Approximate values from a learned model for known or invented materials.

According to ML-r²SCAN shifted to the HSE06 gap + spin-orbit coupling, tetragonal SnCdTl₂Te₄ (space group I4̄2m) has a coefficient of direct absorption for 589 nm light of 22.5 per μm.
At the ML-r2SCAN level, triclinic Mo₂SrTl₂O₈ (space group P1̄) shows an energy separation to the next conduction band of 0.06 eV.
At the ML-r²SCAN+rVV10 with HSE06 band edges level, the MgAg (110)/monoclinic Ga₂O₃ (100) interface (remark: this method failed a lab check) shows a Schottky barrier to the valence band of 4.14 eV.
At the ML-r2SCAN level, Ca3PtMg2 (space group Cmmm) shows a 700–1350 nm absorption cross section per volume of a sphere in water in the small-particle limit of 5.74 μm²/μm³.